Surrogate-model predictions for materials that may not exist.

When the crystalline Ti3MoRu4–a-HfSiO4 interface is calculated with ML-r2SCAN (remark: a learned potential made the glass), the unrelaxed W_sep is 2.25 J/m².
When an Ag-on-Sr antisite (Ag_Sr) in orthorhombic Sr4AgRuO6 (No. 63) is calculated with ML-r2SCAN with HSE06 band edges (remark: further charges may be stable), the (0/−1) thermodynamic transition level above the valence band edge is 0.82 eV.
When Cr(110) on PtCoO2(01−12) (delafossite structure) is calculated with ML-r2SCAN+rVV10 (remark: this method failed a lab check), the separation work is 3.60 J/m².
We ran ML-r2SCAN+U on trigonal HfTaMoO6 (No. 163) and found that its bulk modulus K is 197 GPa.
When C10H10O2Ge2 (C2/c) is calculated with ML-r2SCAN+rVV10, the bulk modulus K is 12.2 GPa.
We ran ML-r2SCAN+rVV10 on tetragonal K8Hg3CdTe4 (No. 96) and found that its hole effective mass m_h* is 1.97 m_0.
When monoclinic IrPt3Si4 (No. 6) is calculated with ML-r2SCAN, the bulk modulus K is 207 GPa.
When a film of TmIn3(110) on Cu3Al(100) is calculated with ML-r2SCAN+rVV10 (remark: this method failed a lab check), the ideal work of separation (W_sep) is 2.19 J/m².
We ran ML-r2SCAN+rVV10 on monoclinic C4H6N11NaO2 (No. 15) and found that its predicted band-gap energy is 3.65 eV.
When 1L MoSSe (Se side down)/AuAl2(111) is calculated with ML-r2SCAN+rVV10 with HSE06 band edges (remark: this method failed a lab check), the n-type SBH is 0.73 eV.
When monoclinic MgAlTaO5 (No. 15) is calculated with ML-r2SCAN, the static k value is 25.4.
When a film of SrBi2O4(100) on SiGe(110) is calculated with ML-r2SCAN+rVV10 with HSE06 band edges, the valence band offset of the film with respect to the substrate is -2.38 eV.
When a neutral vacancy on the Bi sublattice (V_Bi) in trigonal La2Au6Bi (No. 164) (bismuth-rich environment) is calculated with ML-r2SCAN, the energy of formation is 0.85 eV.
When monoclinic PdInF5 (No. 5) is calculated with ML-r2SCAN, the average electron effective mass is 6.9 m_0.
We ran ML-r2SCAN on trigonal BaFeZn2Ga (No. 164) and found that its ΔH_f is -0.11 eV atom⁻¹.
When Bi diffusing interstitially in monoclinic Sc2Zr2Bi3 (No. 12) (path: the easiest) is calculated with ML-r2SCAN on a learned potential's paths, the activation energy for migration is 0.66 eV.